Surrogate-model predictions

TiN(001) coating on Ti-terminated 211 MAX-type Ti2SnC(0001); estimated r2SCAN+rVV10 (remark: this method has passed no lab check, and failed one on pairs that react); W_sep: 3.02 J/m^2